{"compound": "BaZn₄ intermetallic", "space_group": "I4/m, no. 87", "method": "ML-r2SCAN", "shear modulus of elasticity [GPa]": 16.6}
{"compound": "Ga₂₇As₂₆N", "space_group": "P1, no. 1", "system": "gallium-site nickel (Ni_{Ga}), at the defect's most favorable μ limit", "method": "ML-r2SCAN with HSE06 band edges", "remark": "further charges may be stable", "defect formation energy with EF halfway between the VBM and CBM [eV]": 1.58}
{"compound": "amorphous Sr66Zr27Bi7 oxide", "method": "ML-r2SCAN+rVV10", "remark": "a learned potential made the glass", "elastic modulus [GPa]": 64}
{"compound": "Y₂VO₄(SbO₄)", "space_group": "I4̄m2, no. 119", "system": "neutral vacant antimony site (Va_{Sb}), μ_Sb at the Sb-rich limit", "method": "ML-r2SCAN", "E_f [eV]": 9.58}